Values estimated by a neural network for materials that may not exist

MnNbC2 (space group R-3m, No. 166) by ML-DFT-PBEsol => phonon-limited resistivity at 300 K 39 μΩ cm
AgInPo2 (space group Cccm, No. 66), (011) face by ML-r²SCAN+rVV10 => surface energy 0.3 J/m2
AgCd2GaS4 (space group Cm) by ML-r²SCAN+rVV10 => predicted band gap 0.6 eV
Na2GeO3 (space group Cmc21, No. 36) by ML-DFT-r2SCAN => electronic permittivity 2.6
NiAl(110)/AlF3(11−20) stack by ML-r²SCAN+rVV10 with HSE06 band edges => electron barrier 1.9 eV
LaRhAl11 (space group C2/m) by ML-DFT-r2SCAN => energy of formation -0.3 eV/atom
Rb5Te2Br (space group I4/mcm) by ML-r²SCAN and r²SCAN+rVV10 => static permittivity 7
amorphous Sn0.29Si0.3Te0.41 by ML-r²SCAN+rVV10 (remark: a learned potential made the glass) => Young's modulus 30 GPa